Surrogate-model predictions

Q: What does ML-estimated HSE give for Ru migration by the interstitial mechanism in GaP (F-43m) (zinc-blende, charge +2)?
A: The migration barrier is 1.49 eV.

Task: estimate the surrogate r²SCAN result for the Cl–vacancy pair moving on the N sublattice in zinc-blende BN (F$\bar{4}$3m, no. 216) (singly negative).
Answer: migration barrier 7.51 eV

Q: What does ML-r²SCAN give for interstitial Ru (Ru$_{\mathrm{i}}$) diffusion in rhombohedral LiTaO$_{3}$ (R3c, no. 161) (singly positive)?
A: The migration barrier is 1.77 eV.

Q: What does ML-predicted r²SCAN give for Te migration by the vacancy mechanism in Ge (Fd-3m) (diamond-cubic, on Ge's site, paired with a vacancy of Ge, charge +1)?
A: The migration barrier is 1.26 eV.